Values estimated by a neural network for real and hypothetical materials (not calculations):

We ran an ML model of a dielectric-dependent hybrid + spin-orbit coupling on Y0.5Bi0.5Sc0.5In0.5O3/AgSbO3 on KNbO3(001) (remark: this method failed a lab check) and found that its ΔE_c (AgSbO3 relative to Y0.5Bi0.5Sc0.5In0.5O3) is -3.43 eV. When the junction between KNb0.25Ta0.75O3 and lead zirconate, coherently strained to (001)-oriented BaHf0.75Sn0.25O3 is calculated with an ML model of a dielectric-dependent hybrid + spin-orbit coupling (remark: this method failed a lab check), the ΔE_c (PbZrO3 relative to KTa0.75Nb0.25O3) is 0.87 eV. When the junction between BaTi0.25Hf0.75O3 and lead metastannate, coherently strained to (001)-oriented SrTiO3 is calculated with an ML model of a dielectric-dependent hybrid + spin-orbit coupling (remark: this method failed a lab check), the ΔE_c (PbSnO3 relative to BaHf0.75Ti0.25O3) is -0.64 eV. We ran an ML model of a dielectric-dependent hybrid + spin-orbit coupling on the junction between silver niobate and KNb0.75Ta0.25O3, coherently strained to (001)-oriented PbSn0.75Ti0.25O3 (remark: this method failed a lab check) and found that its ΔE_c (KTa0.25Nb0.75O3 relative to AgNbO3) is 0.05 eV. We ran an ML model of a dielectric-dependent hybrid + spin-orbit coupling on the junction between Bi0.5Y0.5ScO3 and strontium titanate, coherently strained to (001)-oriented SrTiO3 (remark: this method failed a lab check) and found that its ΔE_c (SrTiO3 relative to Y0.5Bi0.5ScO3) is -1.48 eV. We ran an ML model of a dielectric-dependent hybrid + spin-orbit coupling on the junction between lead zirconate and yttrium indium oxide, coherently strained to (001)-oriented PbSnO3 (remark: this method failed a lab check) and found that its ΔE_c (YInO3 relative to PbZrO3) is 0.61 eV. We ran an ML model of a dielectric-dependent hybrid + spin-orbit coupling on the junction between Pb0.5Ba0.5ZrO3 and Ba0.5Sr0.5Zr0.75Sn0.25O3, coherently strained to (001)-oriented Sr0.5Pb0.5HfO3 (remark: this method failed a lab check) and found that its ΔE_c (Ba0.5Sr0.5Zr0.75Sn0.25O3 relative to Ba0.5Pb0.5ZrO3) is 0.77 eV. When β-Al1.25Ga0.75O3/β-Al0.5Ga1.5O3 on β-Ga2O3(−201) is calculated with an ML model of a dielectric-dependent hybrid + spin-orbit coupling (remark: this method failed a lab check), the ΔE_c (β-Al0.5Ga1.5O3 relative to β-Al1.25Ga0.75O3) is -0.70 eV. When the junction between β-Ga1.25Al0.75O3 and β-AlGaO3, coherently strained to (010)-oriented β-Al0.5Ga1.5O3 is calculated with an ML model of a dielectric-dependent hybrid + spin-orbit coupling (remark: this method failed a lab check), the ΔE_c (β-AlGaO3 relative to β-Al0.75Ga1.25O3) is 0.32 eV. When the junction between β-In0.5Al0.5GaO3 and β-AlGa0.75In0.25O3, coherently strained to (−201)-oriented β-Al1.5Ga0.5O3 is calculated with an ML model of a dielectric-dependent hybrid + spin-orbit coupling (remark: this method failed a lab check), the ΔE_c (β-AlIn0.25Ga0.75O3 relative to β-Al0.5In0.5GaO3) is 0.65 eV. We ran an ML model of a dielectric-dependent hybrid + spin-orbit coupling on the junction between β-AlGaO3 and β-Al0.75In0.5Ga0.75O3, coherently strained to (001)-oriented β-Al0.75Ga1.25O3 (remark: this method failed a lab check) and found that its ΔE_c (β-Al0.75In0.5Ga0.75O3 relative to β-AlGaO3) is -0.99 eV. We ran an ML model of a dielectric-dependent hybrid + spin-orbit coupling on the junction between Ba0.5Ca0.5Zr0.5Hf0.5O3 and barium stannate, coherently strained to (001)-oriented GdScO3 (remark: this method failed a lab check) and found that its ΔE_c (BaSnO3 relative to Ba0.5Ca0.5Zr0.5Hf0.5O3) is -2.39 eV. When the junction between β-Al0.25In0.5Ga1.25O3 and β-In0.25Al0.75GaO3, coherently strained to (010)-oriented β-Al0.75Ga1.25O3 is calculated with an ML model of a dielectric-dependent hybrid + spin-orbit coupling (remark: this method failed a lab check), the ΔE_c (β-Al0.75In0.25GaO3 relative to β-Al0.25In0.5Ga1.25O3) is 0.89 eV. When BaTiO3/SrZr0.5Hf0.5O3 on KTaO3(001) is calculated with an ML model of a dielectric-dependent hybrid + spin-orbit coupling (remark: this method failed a lab check), the ΔE_c (SrZr0.5Hf0.5O3 relative to BaTiO3) is 2.16 eV. When the junction between Ca0.5Pb0.5Hf0.5Ti0.5O3 and lanthanum scandate, coherently strained to (001)-oriented LaAl0.25Sc0.75O3 is calculated with an ML model of a dielectric-dependent hybrid + spin-orbit coupling (remark: this method failed a lab check), the ΔE_c (LaScO3 relative to Ca0.5Pb0.5Hf0.5Ti0.5O3) is 1.87 eV. We ran an ML model of a dielectric-dependent hybrid + spin-orbit coupling on PbTiO3/CaHf0.25Sn0.75O3 on PbTiO3(001) (remark: this method failed a lab check) and found that its ΔE_c (CaHf0.25Sn0.75O3 relative to PbTiO3) is 1.58 eV. We ran an ML model of a dielectric-dependent hybrid + spin-orbit coupling on the junction between β-Al0.25In0.25Ga1.5O3 and β-Ga0.75Al1.25O3, coherently strained to (−201)-oriented β-Ga2O3 (remark: this method failed a lab check) and found that its ΔE_c (β-Al1.25Ga0.75O3 relative to β-Al0.25In0.25Ga1.5O3) is 0.90 eV. We ran an ML model of a dielectric-dependent hybrid + spin-orbit coupling on the junction between potassium niobate and LaSc0.75Al0.25O3, coherently strained to (001)-oriented PbHf0.75Ti0.25O3 (remark: this method failed a lab check) and found that its ΔE_c (LaAl0.25Sc0.75O3 relative to KNbO3) is 3.19 eV. We ran an ML model of a dielectric-dependent hybrid + spin-orbit coupling on NaTaO3/SrSn0.25Ti0.75O3 on NaTa0.75Nb0.25O3(001) (remark: this method failed a lab check) and found that its ΔE_c (SrSn0.25Ti0.75O3 relative to NaTaO3) is -0.28 eV. When the junction between PbSn0.75Zr0.25O3 and SrSn0.75Zr0.25O3, coherently strained to (001)-oriented LaScO3 is calculated with an ML model of a dielectric-dependent hybrid + spin-orbit coupling (remark: this method failed a lab check), the ΔE_c (SrZr0.25Sn0.75O3 relative to PbZr0.25Sn0.75O3) is 0.74 eV. When the junction between potassium niobate and Sr0.5Pb0.5Zr0.25Sn0.75O3, coherently strained to (001)-oriented KNb0.5Sb0.5O3 is calculated with an ML model of a dielectric-dependent hybrid + spin-orbit coupling (remark: this method failed a lab check), the ΔE_c (Sr0.5Pb0.5Zr0.25Sn0.75O3 relative to KNbO3) is 1.85 eV. When the junction between strontium zirconate and barium stannate, coherently strained to (001)-oriented LaScO3 is calculated with an ML model of a dielectric-dependent hybrid + spin-orbit coupling (remark: this method failed a lab check), the ΔE_c (BaSnO3 relative to SrZrO3) is -2.63 eV. When the junction between calcium hafnate and lead metastannate, coherently strained to (001)-oriented Sr0.5Pb0.5Sn0.75Ti0.25O3 is calculated with an ML model of a dielectric-dependent hybrid + spin-orbit coupling (remark: this method failed a lab check), the ΔE_c (PbSnO3 relative to CaHfO3) is -2.68 eV. When the junction between barium stannate and Sr0.5Ba0.5ZrO3, coherently strained to (001)-oriented SrTiO3 is calculated with an ML model of a dielectric-dependent hybrid + spin-orbit coupling (remark: this method failed a lab check), the ΔE_c (Ba0.5Sr0.5ZrO3 relative to BaSnO3) is 2.10 eV.